* SnGa<sub>2</sub>S (No. 122), neutral missing S atom: ML-DFT (r2SCAN) net magnetic moment of the vacancy supercell relative to the pristine supercell 0.000 Bohr magnetons
* Pd<sub>3</sub>Ta (No. 221), neutral missing Pd atom: ML-DFT (r2SCAN) net magnetic moment of the vacancy supercell relative to the pristine supercell 0.006 Bohr magnetons
* SiS<sub>2</sub> (No. 164), neutral missing S atom: ML-r2SCAN+rVV10 net magnetic moment of the vacancy supercell relative to the pristine supercell -0.004 Bohr magnetons
* Zr<sub>3</sub>ScMnN<sub>5</sub> (No. 160), neutral missing N atom: ML-DFT (r2SCAN) net magnetic moment of the vacancy supercell relative to the pristine supercell 0.020 Bohr magnetons
* Pd<sub>3</sub>Y<sub>4</sub>Si (No. 6), neutral missing Y atom: ML-DFT (r2SCAN) net magnetic moment of the vacancy supercell relative to the pristine supercell 0.000 Bohr magnetons
* KCuCd2 (R3m), neutral Cd vacancy: ML-DFT (r2SCAN) net magnetic moment of the vacancy supercell relative to the pristine supercell 0.002 Bohr magnetons
* NbO<sub>5</sub>As (No. 85), neutral missing O atom: ML-r2SCANh net magnetic moment of the vacancy supercell relative to the pristine supercell -0.001 Bohr magnetons
* Li<sub>5</sub>Te<sub>2</sub>Cl (No. 44), neutral missing Cl atom: ML-DFT (r2SCAN) net magnetic moment of the vacancy supercell relative to the pristine supercell 0.923 Bohr magnetons
* W<sub>3</sub>Sc<sub>2</sub>Na<sub>2</sub>TeO<sub>16</sub> (No. 3), neutral missing O atom: ML-DFT (r2SCAN) net magnetic moment of the vacancy supercell relative to the pristine supercell 0.002 Bohr magnetons
* MnCo<sub>2</sub>S<sub>4</sub> (No. 91), neutral missing Co atom: ML-DFT (r2SCAN) net magnetic moment of the vacancy supercell relative to the pristine supercell -0.374 Bohr magnetons
* ScNaSiO<sub>4</sub> (No. 62), neutral missing O atom: ML-r2SCAN+U net magnetic moment of the vacancy supercell relative to the pristine supercell 0.003 Bohr magnetons
* AlAsS (No. 14), neutral missing As atom: ML-r2SCAN+rVV10 net magnetic moment of the vacancy supercell relative to the pristine supercell 0.940 Bohr magnetons
* GaHfNi<sub>2</sub> (No. 225), neutral missing Ni atom: ML-DFT (r2SCAN) net magnetic moment of the vacancy supercell relative to the pristine supercell -0.001 Bohr magnetons
* Sr2Zn2Sn (C2/m), neutral Sn vacancy: ML-DFT (r2SCAN) net magnetic moment of the vacancy supercell relative to the pristine supercell 0.004 Bohr magnetons
* SnAlSe<sub>3</sub> (No. 162), neutral missing Se atom: ML-r2SCAN+rVV10 net magnetic moment of the vacancy supercell relative to the pristine supercell 0.001 Bohr magnetons
* K3Sm2B2S15 (C2/c), neutral K vacancy: ML-DFT (r2SCAN) (remark: 4f moments left out) net magnetic moment of the vacancy supercell relative to the pristine supercell 0.797 Bohr magnetons
* LaTe<sub>2</sub> (No. 15), neutral missing Te atom: ML-DFT (r2SCAN) net magnetic moment of the vacancy supercell relative to the pristine supercell -0.002 Bohr magnetons
* Ir<sub>2</sub>Au (No. 71), neutral missing Ir atom: ML-DFT (r2SCAN) net magnetic moment of the vacancy supercell relative to the pristine supercell 0.002 Bohr magnetons
* Ru<sub>4</sub>Cu<sub>2</sub>NaO<sub>12</sub> (No. 71), neutral missing O atom: ML-DFT (r2SCAN) net magnetic moment of the vacancy supercell relative to the pristine supercell 0.013 Bohr magnetons
* Al<sub>12</sub>FeGa (No. 38), neutral missing Ga atom: ML-DFT (r2SCAN) net magnetic moment of the vacancy supercell relative to the pristine supercell 0.004 Bohr magnetons
* C21H16O3 (P21), neutral O vacancy: ML-DFT (r2SCAN) net magnetic moment of the vacancy supercell relative to the pristine supercell 0.005 Bohr magnetons
* GaSbSe (Pm), neutral Se vacancy: ML-r2SCAN+rVV10 net magnetic moment of the vacancy supercell relative to the pristine supercell -0.004 Bohr magnetons
* FeGa<sub>7</sub>BAs<sub>9</sub>O<sub>36</sub> (No. 5), neutral missing O atom: ML-r2SCAN+U net magnetic moment of the vacancy supercell relative to the pristine supercell -0.001 Bohr magnetons
* V<sub>2</sub>Nb<sub>3</sub>B<sub>6</sub> (No. 65), neutral missing B atom: ML-DFT (r2SCAN) net magnetic moment of the vacancy supercell relative to the pristine supercell 0.002 Bohr magnetons
* K<sub>4</sub>GeSe<sub>4</sub> (No. 218), neutral missing Ge atom: ML-r2SCAN+rVV10 net magnetic moment of the vacancy supercell relative to the pristine supercell 0.001 Bohr magnetons
* Sc4Ti3O12 (R-3), neutral O vacancy: ML-r2SCAN+U net magnetic moment of the vacancy supercell relative to the pristine supercell 0.020 Bohr magnetons
* Li4Bi7P (C2), neutral Bi vacancy: ML-DFT (r2SCAN) net magnetic moment of the vacancy supercell relative to the pristine supercell 0.002 Bohr magnetons
* Y10Hf3Ti2Te20S5 (P-1), neutral S vacancy: ML-r2SCAN+rVV10 net magnetic moment of the vacancy supercell relative to the pristine supercell 0.023 Bohr magnetons
* V<sub>2</sub>ZrCaO<sub>8</sub> (No. 119), neutral missing O atom: ML-DFT (r2SCAN) net magnetic moment of the vacancy supercell relative to the pristine supercell 0.118 Bohr magnetons
* In<sub>2</sub>LaSr<sub>2</sub>O<sub>7</sub> (No. 139), neutral missing O atom: ML-DFT (r2SCAN) net magnetic moment of the vacancy supercell relative to the pristine supercell -0.155 Bohr magnetons
* Zn<sub>2</sub>Au<sub>4</sub>Ni (No. 139), neutral missing Au atom: ML-DFT (r2SCAN) net magnetic moment of the vacancy supercell relative to the pristine supercell 0.000 Bohr magnetons
* ThTeSe (No. 11), neutral missing Se atom: ML-r2SCAN+rVV10 net magnetic moment of the vacancy supercell relative to the pristine supercell 0.003 Bohr magnetons